Estimates, from a fitted model

Columns: ML-estimated lattice constant a [angstroms]; ML-estimated bulk modulus [GPa]; ML-estimated formation enthalpy [eV atom⁻¹]; ML-estimated shear modulus G [GPa]
tetragonal Ba0.84Sr0.16TiO3 (P4mm) = 3.982 130 -3.45 78
tetragonal PbCu0.0226Zn0.2604Nb0.567Ti0.15O3 (P4mm) = 4.099 90 -2.15 41.8
tetragonal NiMo2Si2 (I4/mmm) = 6.62 230 -0.47 120
cubic K2Ni2W3O12 (P2_13) = 8.21 57 -2.07 31.2
hexagonal La3Fe3Bi7 (P6_3/m) = 7.13 63 -0.46 25.2
tetragonal ZnCu2Ir (P4/mmm) = 3.520 170 -0.10 65
Cu0.04Ag0.96I (F-43m) = 6.99 25 -0.32 6.0
tetragonal MgCu2Se2 (I4/mmm) = 3.908 68 -0.69 28.9